Task: estimate the ML-HSE result for Cs6F18KNa2Y3 in Fm-3m.
Answer: electronic permittivity 2.11

Task: estimate the ML-r²SCAN with HSE06 band edges result for N on S's site in Sr2Bi2S6 in P21/c (remark: further charges may be stable).
Answer: transition level above valence band (+1/0) 0.40 eV

Q: What does ML-r²SCAN give for a neutral hafnium vacancy (V_Hf) in Hf3O4 (hafnium oxide) in P-6m2 (Hf-rich chemical potentials)?
A: The defect formation energy is 1.99 eV.

Task: estimate the ML-r²SCAN result for the (10-10) surface of NaTaO2 in P-6m2.
Answer: ionization energy 2.81 eV

Q: What does ML-r²SCAN+U and HSE06 give for Cu2O3 (copper oxide) in Pnma?
A: The static permittivity is 14.6.

Task: estimate the ML-HSE result for AuLu5Se4 (gold lutetium selenide) in I4/m.
Answer: predicted band gap 0.00 eV

Q: What does ML-r²SCAN give for Sr2YMg3Al10Pt5 in Cm?
A: The bulk modulus is 87 GPa.

Task: estimate the ML-r²SCAN+rVV10 result for SnHo2Te4 (tin holmium telluride) in Pnma.
Answer: mean electron mass 0.52 m_e

Q: What does ML-r²SCAN+rVV10 give for amorphous Ta87Fe13 oxide (remark: a learned potential made the glass)?
A: The formation energy is -2.95 eV/atom.

Q: What does ML-r²SCAN give for the Ba-Ag-In-Ga compound BaAg2InGa in Imm2?
A: The shear modulus is 17.6 GPa.

Task: estimate the ML-r²SCAN result for Hg in an hcp Co matrix (T = 550 K).
Answer: free energy of segregation to grain boundaries -0.64 eV

Task: estimate the ML model of the study of adsorption in HSE06+D4 (starting from r²SCAN+rVV10's structures) result for the (1 1 0) facet of Na3Ni4F12 (sodium nickel fluoride) in Im-3.
Answer: adsorption energy of S by HSE06+D4 0.41 eV

Q: What does ML-r²SCAN+rVV10 with HSE06 band edges give for tetragonal Ta3B2(111) deposited on rhombohedral RbPrSe2(10-14) (remark: this method failed a lab check; 4f levels left out)?
A: The electron barrier is 0.42 eV.

Task: estimate the ML-r²SCAN result for LaPd4Sn12 in I4/mmm.
Answer: shear modulus 18.8 GPa

Q: What does ML-r²SCAN+rVV10 give for amorphous La71Si23Ga3Hf3 oxide (remark: a learned potential made the glass)?
A: The density is 5.69 g/cm³.

Q: What does ML-r²SCAN+rVV10 give for AgZn2ScS4 (silver zinc scandium sulfide) in I-42m?
A: The mean lattice thermal conductivity with one isotope of each element at 300 K by the Boltzmann equation in r2SCAN is 2.28 W/(m K).

Task: estimate the ML-r²SCAN with HSE06's shift result for amorphous Al62Cu27Ni11 oxide (remark: a learned potential made the glass; this method failed a lab check).
Answer: predicted Tauc gap 4.00 eV

Q: What does ML-r²SCAN+rVV10 with HSE06 band edges give for a NiAl(110) coating on BaO-ended BaSnO3(001)?
A: The electron barrier is -0.52 eV.

Q: What does ML-rev-vdW-DF2 give for La5Ir2Ge (lanthanum iridium germanide) in I4/mcm?
A: The energy of formation is -0.67 eV/atom.

Q: What does ML-DD-r²SCANH with spin-orbit coupling give for C18H18ClNO in P-1?
A: The predicted band gap is 5.27 eV.

Task: estimate the ML-r²SCAN result for the Pd-Cu-Au compound PdCuAu4 in C2/m.
Answer: shear modulus 30.9 GPa

Task: estimate the ML-r²SCAN result for Co2Sn2O7 (cobalt tin oxide) in P-1.
Answer: electronic permittivity by r2SCAN 5.90

Q: What does ML-r²SCAN give for K2MoWO7 in Cmce?
A: The predicted band gap is 3.95 eV.

Task: estimate the ML-HSE result for MnSi36Mo3P21 in R-3.
Answer: predicted band gap 0.08 eV

Task: estimate the ML-r²SCAN result for a dilute Cu solute in Al in P63/mmc.
Answer: heat of solution from its element -0.01 eV

Task: estimate the ML-r²SCAN result for CuGa8NPdPt in I4_1md.
Answer: predicted band gap 0.00 eV

Task: estimate the ML-r²SCAN+rVV10 with HSE06 band edges result for Fm-3m Ag(100) on P-31m CaSb2O6(11-20) (remark: this method failed a lab check).
Answer: electron barrier 1.54 eV

Task: estimate the ML model of the study of adsorption in HSE06+D4 (starting from r²SCAN's structures) result for the Ag6ClF3S2 (0 1 0) surface in Immm.
Answer: adsorption energy of F by HSE06+D4 1.25 eV

Task: estimate the ML-r²SCAN result for Ba2Zn3Ge2 in C2/m.
Answer: shear modulus 22.8 GPa

Task: estimate the ML-r²SCAN result for the AlBe/a-HfO2 interface (remark: a learned potential made the glass; this method failed a lab check).
Answer: effective work function 3.46 eV

Q: What does ML-r²SCAN+rVV10 give for pyrochlore Bi2Ir2O7(100) deposited on hexagonal CuAlO2(11-20) (remark: this method failed a lab check)?
A: The work of separation is 1.35 J/m².

Q: What does ML-r²SCAN give for the Ba3Ca2Ge2N6 (1 1 -1) surface in C2/c?
A: The surface energy is 0.78 J/m2.